Estimates from a network trained on simulations for possibly hypothetical materials.

When a-Ga9As25Te26Se24S16 is calculated with ML-r2SCAN+D3 (remark: a learned potential made the glass), the estimated bandgap without tail states is 1.27 eV.

We ran ML-r2SCAN+D3 on a-Ga14Ge27Te14S45 (remark: a learned potential made the glass) and found that its estimated bandgap without tail states is 1.63 eV.

We ran ML-r2SCAN+D3 on a-As13Te87 (remark: a learned potential made the glass) and found that its estimated bandgap without tail states is 0.85 eV.

When a-Si10Sb34Se56 is calculated with ML-r2SCAN+D3 (remark: a learned potential made the glass), the estimated bandgap without tail states is 1.60 eV.

We ran ML-HSE06 hybrid DFT on a-(Ga2O3)0.74(Sc2O3)0.26 (remark: a learned potential made the glass) and found that its estimated gap with tail states is 4.42 eV.

We ran ML-HSE06 hybrid DFT on a-Si0.6Al0.4O1.518N0.188 (remark: a learned potential made the glass) and found that its estimated gap with tail states is 4.95 eV.

When amorphous Si27.8Sc5.6Al4Mg2.4O36.2N24.1 is calculated with ML-r2SCAN meta-GGA (remark: a learned potential made the glass), the estimated gap with tail states is 3.09 eV.

We ran ML-r2SCAN meta-GGA on amorphous Si57Ta43 oxynitride with 13% N (remark: a learned potential made the glass) and found that its estimated gap with tail states is 2.93 eV.

We ran ML-HSE06 hybrid DFT on amorphous As32Sb21Se47 (remark: a learned potential made the glass) and found that its estimated bandgap without tail states is 1.86 eV.

When a-Ge8As19Te65Se8 is calculated with ML-HSE06 hybrid DFT (remark: a learned potential made the glass), the estimated bandgap without tail states is 1.36 eV.

When a-(SiO2)0.575(Al2O3)0.149(TiO2)0.276 is calculated with ML-HSE06 hybrid DFT (remark: a learned potential made the glass), the estimated gap with tail states is 4.44 eV.

We ran ML-HSE06 hybrid DFT on a-(SiO2)0.93(MgO)0.07 (remark: a learned potential made the glass) and found that its estimated gap with tail states is 6.00 eV.

When a-Si42As17Sb20Te21 is calculated with ML-HSE06 hybrid DFT (remark: a learned potential made the glass), the estimated bandgap without tail states is 1.49 eV.

When a-(TeO2)0.78(Al2O3)0.22 is calculated with ML-HSE06 hybrid DFT (remark: a learned potential made the glass), the estimated gap with tail states is 3.66 eV.

When amorphous Si66La27Sc7 oxide is calculated with ML-HSE06 hybrid DFT (remark: a learned potential made the glass), the estimated gap with tail states is 5.81 eV.

When amorphous Al46La31As23 oxide is calculated with ML-r2SCAN meta-GGA (remark: a learned potential made the glass), the estimated gap with tail states is 4.00 eV.

When a-(SiO2)0.749(TiO2)0.226(La2O3)0.026 is calculated with ML-HSE06 hybrid DFT (remark: a learned potential made the glass), the estimated gap with tail states is 4.88 eV.

When a-Ge19Te36Se45 is calculated with ML-HSE06 hybrid DFT (remark: a learned potential made the glass), the estimated bandgap without tail states is 1.76 eV.

We ran ML-HSE06 hybrid DFT on amorphous Al48Si31Ta21 oxide (remark: a learned potential made the glass) and found that its estimated gap with tail states is 5.03 eV.

We ran ML-r2SCAN meta-GGA on amorphous As69La20Ti11 oxide (remark: a learned potential made the glass) and found that its estimated gap with tail states is 3.26 eV.

We ran ML-HSE06 hybrid DFT on a-Si0.87Ca0.13O1.034N0.557 (remark: a learned potential made the glass) and found that its estimated gap with tail states is 4.46 eV.

When a-Ge38Sb18Te40Se4 is calculated with ML-r2SCAN+D3 (remark: a learned potential made the glass), the estimated bandgap without tail states is 0.96 eV.

When a-(SiO2)0.628(Y2O3)0.282(TiO2)0.09 is calculated with ML-HSE06 hybrid DFT (remark: a learned potential made the glass), the estimated gap with tail states is 4.83 eV.

When a-Ge29As16Sb21Se34 is calculated with ML-HSE06 hybrid DFT (remark: a learned potential made the glass), the estimated bandgap without tail states is 1.52 eV.